ML estimates for known or invented materials (not first-principles results).

## hexagonal Ca₃Ni₂In₃ (P-62m)
ML-r2SCAN results
ωp: 4.5 eV

## hexagonal ZrW₂ (P6₃/mmc)
ML-HSE06 results
estimated Eg: 0.0 eV

## cubic aluminum (Al) (Fm-3m), isolated V impurity
ML-r2SCAN results
dissolution energy from the elemental solute: -0.7 eV

## monoclinic indium niobate (InNbO₄) (P2/c), Nb antisite on the In site, optimal growth conditions for forming the defect
ML-r²SCAN with HSE06 band edges results
remark: further charges may be stable
formation energy (EF = Eg/2): -1.8 eV